Surrogate-model predictions for known or invented materials (not simulated directly).

ML-HSE06+SOC run on AlSb0.5As0.5/In0.75Al0.25As0.5P0.5 heterostructure grown on GaP(001) (remark: this method failed a lab check) finished: valence band offset of AlAs0.5Sb0.5 with respect to In0.75Al0.25As0.5P0.5 = 0.42 eV
ML-r2SCAN with HSE06 band edges run on Cu2GaPN4 [No. 31], nitrogen vacancy defect (remark: further charges may be stable) finished: acceptor ionization energy (0/−1) = 1.63 eV
ML-DFT (r2SCAN) run on Li3InSi2Ni2 [No. 143] finished: predicted VBM–CBM gap = 0.00 eV
ML-HSE06+SOC run on Al0.6875In0.3125N/AlN heterostructure grown on AlN(0001) (remark: this method failed a lab check) finished: valence band offset of In0.3125Al0.6875N with respect to AlN = 0.83 eV
ML-r2SCAN+rVV10 run on La6MnAsN6 [No. 164] finished: bulk elastic modulus = 117 GPa
ML-hybrid DFT (HSE06) run on Dy2Zr2S7 [No. 1] finished: optical permittivity ε_opt = 7.94
ML-DFT (r2SCAN) run on CsZnBi [No. 63] finished: optical permittivity ε_opt = 8.4
ML-hybrid DFT (HSE06) run on CuZn2InSe4 [I-42m], Si on In's site (remark: further charges may be stable) finished: (+1/0) charge transition level above the VBM = 1.46 eV
ML-r2SCAN+rVV10 run on Sr2OF2 (1 1 0) [No. 12], from the bulk band edges finished: E_vac − E_VBM = 4.28 eV
ML-r2SCAN+rVV10 run on CdZn2O3 [No. 36] finished: heat of formation = -1.50 eV per atom
ML-DFT (r2SCAN) run on Ca2IrSi3 (10-12) [No. 191] finished: surface energy = 1.14 J m-2
ML-DFT (r2SCAN) run on In3AlO6 [R3], (0001) surface finished: E_vac − E_VBM = 6.17 eV
ML-r2SCAN+rVV10 with HSE06 band edges run on Cmc21 Rb2Se3(010) on Pa-3 RuTe2(110) finished: valence band offset of Rb2Se3 with respect to RuTe2 = -0.21 eV
ML-DD-RSH-CAM run on Ca15PoS14 [No. 194], gallium at the sulfur position (remark: further charges may be stable) finished: (+1/0) charge transition level above the VBM = 0.99 eV
ML-hybrid DFT (HSE06) run on MnSb2O6 (0 0 1) [No. 60], from the bulk band edges finished: E_vac − E_VBM = 7.08 eV
ML-DFT (r2SCAN) run on H32C26SO10 [P-1] finished: bulk elastic modulus = 11.8 GPa
ML-r2SCAN+U run on Ga3Cu2NiGe3F15 [No. 221] finished: m_e* = 1.32 m_0
ML-DFT (PBEsol) run on LaPt2Al2 [I4/mmm] finished: intrinsic resistivity at 300 K = 26.3 μΩ-cm
ML-DFT (r2SCAN) run on melt-quenched amorphous Si0.8Al0.15Ti0.05O1.17N0.5 (remark: a learned potential made the glass) finished: E_form = -2.30 eV per atom
ML-r2SCAN on a learned potential's paths run on CaY5N6 [C2/m], N migration by the vacancy mechanism, path: the easiest finished: migration barrier = 1.60 eV
ML-hybrid DFT (HSE06) run on SiO2 [P3221], N on O's site (remark: further charges may be stable) finished: acceptor ionization energy (0/−1) = 3.67 eV
ML-DFT (r2SCAN) run on Lu3TcO7 [No. 8] (remark: without LO-TO splitting) finished: highest optical phonon frequency at Γ = 769 cm⁻¹
ML-DFT (r2SCAN) run on RbZn(HF2)3 [No. 148] finished: m_e* = 0.58 m_0
ML-PBEsol+SOC run on Sr7Zn3O2 [No. 139] finished: intrinsic resistivity at 300 K = 70 μΩ-cm
ML-hybrid DFT (HSE06) run on MgCuAs2O7 [No. 14] finished: optical permittivity ε_opt = 3.12
ML-r2SCAN+rVV10 run on amorphous Al95Si5 oxide (remark: a learned potential made the glass) finished: E_form = -3.21 eV per atom
ML-HSE06+SOC run on GaAs0.3125Sb0.6875/InAs0.4375P0.5625 on In0.25Ga0.75As(001) (remark: this method failed a lab check) finished: conduction band offset of InAs0.4375P0.5625 with respect to GaAs0.3125Sb0.6875 = -0.55 eV
ML-DFT (r2SCAN) run on melt-quenched amorphous SiO2-TiO2 (molar ratio 86:14) (remark: a learned potential made the glass) finished: predicted E_g including tail states = 3.97 eV
ML-r2SCAN+rVV10 run on Cs3Ho2Br9 [No. 167], temp. 300 K finished: k_L (no isotope scattering) = 0.316 W/m-K
ML-DFT (r2SCAN) run on SrSc2(P2O7)2 [No. 2] finished: optical permittivity ε_opt = 2.78
ML-RPBE run on VFeSi (0 1 0) [No. 62] finished: RPBE-calculated hydrogen adsorption energy ΔE_H* = -0.69 eV
ML-DFT (r2SCAN) run on Na8Be3Ag4O9 [C2] finished: predicted VBM–CBM gap = 1.68 eV